Predictions of a model fitted to DFT for real and hypothetical materials:

Crystal  Theory  Remark  Average cation coordination number
aluminum titanium oxynitride glass (Al0.87Ti0.13O0.51N0.704)  ML-r2SCAN+rVV10  a learned potential made the glass  4.28
silicon tantalum boron oxynitride glass (Si0.65Ta0.26B0.09O0.794N0.86)  ML-r2SCAN+rVV10  a learned potential made the glass  4.23
In0.35Sn0.36Si0.29O1.82 glass  ML-r2SCAN+rVV10  a learned potential made the glass  5.22
Hf0.81Si0.12Al0.07O1.96 glass  ML-r2SCAN+rVV10  a learned potential made the glass  5.98
amorphous Co71Si24Hf5 oxide  ML-r2SCAN+rVV10  a learned potential made the glass  4.59
amorphous Co53W47 oxynitride with 67% N  ML-r2SCAN+rVV10  a learned potential made the glass  4.89
Pb0.83Si0.17O1.17 glass  ML-r2SCAN+rVV10  a learned potential made the glass  4.41
Ga0.46Zn0.42Si0.12O1.35 glass  ML-r2SCAN+rVV10  a learned potential made the glass  4.31
Y0.53Sr0.25Hf0.22O1.48 glass  ML-r2SCAN+rVV10  a learned potential made the glass  6.08
Si0.5Mg0.35P0.15O1.73 glass  ML-r2SCAN+rVV10  a learned potential made the glass  4.26
amorphous Sn46W30Zr24 oxide  ML-r2SCAN+rVV10  a learned potential made the glass  5.74
In0.81W0.1Ba0.09O1.61 glass  ML-r2SCAN+rVV10  a learned potential made the glass  5.75
amorphous Si66Ta34 oxynitride with 50% N  ML-r2SCAN+rVV10  a learned potential made the glass  4.42
Ge0.69Si0.31Ox glass  ML-r2SCAN+rVV10  a learned potential made the glass  4.02
Si0.49Ge0.27Mg0.17B0.07O1.79 glass  ML-r2SCAN+rVV10  a learned potential made the glass  4.09
amorphous Ta58N42 oxide  ML-r2SCAN+rVV10  a learned potential made the glass  5.05
amorphous Ta40Al26B19Y15 oxide  ML-r2SCAN+rVV10  a learned potential made the glass  5.13
silicon aluminum oxynitride glass (Si0.72Al0.28O0.892N0.646)  ML-r2SCAN+rVV10  a learned potential made the glass  4.07
Zn0.56Al0.33Ga0.11O1.22 glass  ML-r2SCAN+rVV10  a learned potential made the glass  4.24
Zn0.49Ge0.33Ga0.18O1.42 glass  ML-r2SCAN+rVV10  a learned potential made the glass  4.37
Al0.46Hf0.36La0.18O1.68 glass  ML-r2SCAN+rVV10  a learned potential made the glass  5.65
SnZnInOx glass (Sn:Zn:In = 60:26:14)  ML-r2SCAN+rVV10  a learned potential made the glass  5.48
GaZnInOx glass (Ga:Zn:In = 51:27:22)  ML-r2SCAN+rVV10  a learned potential made the glass  4.68
amorphous Al52Se39In9 oxide  ML-r2SCAN+rVV10  a learned potential made the glass  4.41
amorphous B55Y19Sn18Mg8 oxide  ML-r2SCAN+rVV10  a learned potential made the glass  4.62
Sn0.38Si0.28Zr0.25Te0.09Ox glass  ML-r2SCAN+rVV10  a learned potential made the glass  5.23
Si0.67B0.15Sr0.13Ge0.05O1.8 glass  ML-r2SCAN+rVV10  a learned potential made the glass  4.19
lanthanum tungsten titanium oxynitride glass (La0.51W0.47Ti0.02O0.802N0.942)  ML-r2SCAN+rVV10  a learned potential made the glass  5.80
Al0.74Si0.15B0.11O1.57 glass  ML-r2SCAN+rVV10  a learned potential made the glass  4.35
K0.62Ga0.22In0.08Zn0.08O0.84 glass  ML-r2SCAN+rVV10  a learned potential made the glass  5.10
In0.48Al0.32Hf0.11Ga0.09O1.55 glass  ML-r2SCAN+rVV10  a learned potential made the glass  5.24
Ta0.76La0.24O2.26 glass  ML-r2SCAN+rVV10  a learned potential made the glass  6.17